Estimated by a model fitted to DFT

ML-predicted r2SCAN+rVV10 run on film of Ir₂Si (010) on MgS (100) (remark: this method failed a lab check: work of separation) finished: W_sep = 0.99 J/m²
ML-predicted r2SCAN+rVV10 run on film of PtSi (100) on wurtzite CuI (101̄0) (remark: this method failed a lab check: work of separation) finished: W_sep = 0.89 J/m²
ML-predicted r2SCAN+rVV10 run on I41md NbP(101) on Fm-3m Th(111) finished: W_sep = 3.5 J/m²
ML-predicted r2SCAN+rVV10 run on film of MnSb (101̄1) on CaZn₂As₂ (101̄1) (remark: this method failed a lab check: work of separation) finished: W_sep = 0.96 J/m²
ML-predicted r2SCAN+rVV10 run on film of Nd (0001) on cubic ZnS (111)B (remark: this method failed a lab check: work of separation) finished: W_sep = 2.32 J/m²
ML-predicted r2SCAN+rVV10 run on film of Au (100) on Ti₂GaN (0001) finished: W_sep = 4.45 J/m²
ML-predicted r2SCAN+rVV10 run on film of Ti₈C₅ (011̄2) on Cd (101̄1) finished: W_sep = 2.21 J/m²
ML-predicted r2SCAN+rVV10 run on film of Zr₅Te₄ (110) on Na (100) finished: W_sep = 0.57 J/m²
ML-predicted r2SCAN+rVV10 run on film of Ni₃Sn₄ (100) on Pd (100) finished: W_sep = 3.49 J/m²
ML-predicted r2SCAN+rVV10 run on Y(0001) on Li-ended LiAlO2(101) (γ-LiAlO2 structure) (remark: this method failed a lab check: a work of adhesion's change between two substrates) finished: W_sep = 1 J/m²
ML-predicted r2SCAN+rVV10 run on film of RhTe (101̄1) on Bi (0001) finished: W_sep = 0.87 J/m²
ML-predicted r2SCAN+rVV10 run on film of NaBiO₃ (0001) on Si (110) finished: W_sep = 2.86 J/m²
ML-predicted r2SCAN+rVV10 run on Fm-3m Ir(111) on P21/m MoTe2(001) finished: W_sep = 1.6 J/m²
ML-predicted r2SCAN+rVV10 run on film of PaIr₃ (110) on TiPtGe (110) (remark: this method failed a lab check: work of separation) finished: W_sep = 4.57 J/m²
ML-predicted r2SCAN+rVV10 run on film of Zr₅Ge₃ (101̄0) on ZrB₂ (101̄1) finished: W_sep = 3.92 J/m²
ML-predicted r2SCAN+rVV10 run on film of ScGe (001) on Ta₂B (211) finished: W_sep = 3.07 J/m²
ML-predicted r2SCAN+rVV10 run on film of tetragonal BaTiO₃ (100) on orthorhombic SrZrO₃ (101) finished: W_sep = 3.05 J/m²
ML-predicted r2SCAN+rVV10 run on film of Mg (0001) on PbS (111) (remark: this method failed a lab check: work of separation) finished: W_sep = 0.36 J/m²
ML-predicted r2SCAN+rVV10 run on Pmmn CuTe(001) on P6/mmm YGa2(11-20) finished: W_sep = 0.87 J/m²
ML-predicted r2SCAN+rVV10 run on film of TiSi₂ (010) (Cmcm) on Pd₃Te₂ (010) finished: W_sep = 3 J/m²
ML-predicted r2SCAN+rVV10 run on film of NdGaO₃ (001) on BiTaO₄ (110) finished: W_sep = 1.99 J/m²
ML-predicted r2SCAN+rVV10 run on film of Pb (110) on Cu₆Sn₅ (100) finished: W_sep = 1.34 J/m²
ML-predicted r2SCAN+rVV10 run on film of ThNi₂ (101̄0) on RuAl (110) finished: W_sep = 4.18 J/m²
ML-predicted r2SCAN+rVV10 run on Ni (001)/β-gallia-structured Al₂O₃ (100) (remark: this method failed a lab check: a work of adhesion's change between two substrates) finished: W_sep = 0.9 J/m²
ML-predicted r2SCAN+rVV10 run on film of Cr₃C₂ (100) on WN (101̄0) finished: W_sep = 3.75 J/m²
ML-predicted r2SCAN+rVV10 run on film of BaTe₂ (101) on SrY₂O₄ (100) finished: W_sep = 0.91 J/m²
ML-predicted r2SCAN+rVV10 run on film of MoSi₂ (110) on trigonal Pr₂O₃ (0001) (remark: this method failed a lab check: work of separation) finished: W_sep = 1.33 J/m²
ML-predicted r2SCAN+rVV10 run on Fm-3m GdSb(100) on P213 FeSi(100) (remark: this method failed a lab check: work of separation) finished: W_sep = 2.33 J/m²
ML-predicted r2SCAN+rVV10 run on Fm-3m VH2(110) on Ia-3 In2O3(110) (remark: this method failed a lab check: work of separation) finished: W_sep = 2.36 J/m²
ML-predicted r2SCAN+rVV10 run on Sr (111)/β-silicon nitride-structured Si₃N₄ (101̄0) (remark: this method failed its lab check) finished: W_sep = 1.42 J/m²
ML-predicted r2SCAN+rVV10 run on V (110)/Ta-ended tungsten carbide-structured TaN (0001) (remark: this method has passed no lab check, and failed one on pairs that react) finished: W_sep = 5.71 J/m²
ML-predicted r2SCAN+rVV10 run on film of Ba₂PCl (0001) on AlF₃ (0001) finished: W_sep = 0.67 J/m²